Predictions of a model fitted to DFT for real and hypothetical materials

Formula & Symmetry & Case & Method & Remark & Result \\
\hline
amorphous SiO2/HfO2 interface with 10.9×10¹⁴ germanium atoms per cm² added as an oxide layer & - & - & ML-DFT-r2SCAN & a learned potential made the glass; this method failed a lab check; the HfO2 is largely crystalline & threshold-voltage change (ΔVTH) -0.06 V \\
BaGaSi & No. 166 & (01-12) face & ML-r2SCAN+rVV10 & - & work function Φ 2.9 eV \\
Fe3Ir2Pt3Au22 & No. 123 & - & ML-DFT-r2SCAN & - & bulk modulus B 169 GPa \\
interface of Al0.5625Ga0.4375As0.4375Sb0.5625 with Al0.125Ga0.875As0.5Sb0.5 (substrate: In0.75Al0.25As(001)) & - & - & ML-HSE06 + spin-orbit coupling & this method failed a lab check & VBM of Al0.5625Ga0.4375As0.4375Sb0.5625 relative to Al0.125Ga0.875As0.5Sb0.5 -0.2 eV \\
Ti3AlN(110)/cubic LaAlO3(110) interface & - & - & ML-r2SCAN+rVV10 with HSE06 band edges & this method failed a lab check & Ec − EF at the interface 0.6 eV \\
Td-MoTe2/1L SnS junction & - & - & ML-r2SCAN+rVV10 & - & work of adhesion W_adh for rigid separation 0.3 J/m2 \\
Bi(01-12)/1L InSe junction & - & - & ML-r2SCAN+rVV10 with HSE06 band edges & this method failed a lab check & Ec − EF at the interface 0.2 eV \\
AuTi4N2S & No. 187 & (11-22) face & ML-DFT-r2SCAN & - & specific surface energy 1.5 J/m2 \\
TiSi2SnGeO10 & No. 136 & - & ML-r2SCAN, quasi-harmonic to first order & - & average linear CTE at 300 K (r2SCAN) 4 10⁻⁶/K \\
Hf2TiP4 & No. 91 & - & ML-DFT-r2SCAN & - & E_f -1.1 eV/atom \\
Cs(100)/cubic C(110) interface, coincidence cell 4 & - & - & ML-r2SCAN+rVV10 with HSE06 band edges & this method failed a lab check & Ec − EF at the interface 3.5 eV \\
MgB4(001) with a NaH(100) overlayer & - & - & ML-r2SCAN+rVV10 with HSE06 band edges & - & VBM of NaH relative to MgB4 -3.1 eV \\
amorphous Zr55Ti45 & - & - & ML-r2SCAN+rVV10 & a learned potential made the glass & Young's modulus E 70 GPa \\
amorphous SiO2/HfO2 with an oxide layer of 75% Ca and 25% Ge & - & - & ML-DFT-r2SCAN & a learned potential made the glass; this method failed a lab check; the HfO2 is largely crystalline & threshold-voltage change (ΔVTH) -0.69 V \\
Ba5Ca5Te4S6 & No. 227 & - & ML-DFT-r2SCAN & - & high-frequency dielectric constant 5.0 \\
WTi & Fd-3m & - & ML-PBEsol + spin-orbit coupling & - & ρ(300 K) 26 micro-ohm cm \\